Machine-learning estimates, not calculations

{"compound": "cubic ScSe(100) on an orthorhombic CuSe2(001) substrate", "method": "ML-predicted r2SCAN+rVV10", "work of separation [J m⁻²]": 2.21}
{"compound": "monoclinic Ta2Te3(20-1) on an orthorhombic Nb2C(100) substrate", "method": "ML-predicted r2SCAN+rVV10", "work of separation [J m⁻²]": 1.68}
{"compound": "cubic ScPt(111) on a cubic ZrO2(111) substrate", "method": "ML-predicted r2SCAN+rVV10", "remark": "this method failed a lab check: work of separation", "work of separation [J m⁻²]": 1.42}
{"compound": "cubic Laves phase ScNi2(111) on a rhombohedral Bi2Te3(0001) substrate", "method": "ML-predicted r2SCAN+rVV10", "remark": "this method failed a lab check: work of separation", "work of separation [J m⁻²]": 1.94}
{"compound": "C11b TaNi2(001) on a cubic InSb(100) substrate", "method": "ML-predicted r2SCAN+rVV10", "remark": "this method failed a lab check: work of separation", "work of separation [J m⁻²]": 2.48}
{"compound": "L12 TmIn3(110) on a cubic FeRh(110) substrate", "method": "ML-predicted r2SCAN+rVV10", "work of separation [J m⁻²]": 2.6}
{"compound": "rhombohedral Ni3C(10-14) on a hexagonal MgB2(0001) substrate", "method": "ML-predicted r2SCAN+rVV10", "work of separation [J m⁻²]": 4.62}
{"compound": "tetragonal TaO2(100) on a marcasite-type NiSb2(010) substrate", "method": "ML-predicted r2SCAN+rVV10", "work of separation [J m⁻²]": 0.88}